Estimated by a model fitted to DFT

[ML-r²SCAN+rVV10] P63/mmc Zr(10-10) on P-6m2 MoC(10-10): ideal work of separation (W_sep) = 5.39 J/m2
[ML-r²SCAN+rVV10] TbHg(110) deposited on ZrW2(111): ideal work of separation (W_sep) = 3.43 J/m2